Task: estimate the ML-r²SCAN result for monoclinic Ca2ZnSn [P2_1/m].
Answer: unscreened plasma frequency 1.1 eV

Task: estimate the ML-r²SCAN result for crystalline Hf3Pd on amorphous HfO2 (remark: a learned potential made the glass).
Answer: unrelaxed interfacial separation energy per unit area 4.0 J/m^2

Q: What does ML-r²SCAN+rVV10 give for amorphous As22Te67Se11 (remark: a learned potential made the glass)?
A: The modulus of elasticity in tension is 18 GPa.

Q: What does ML-r²SCAN give for Zr82B14W4 metallic glass (remark: a learned potential made the glass; the modulus is about 15% above a fully relaxed glass's)?
A: The modulus of elasticity in tension is 78 GPa.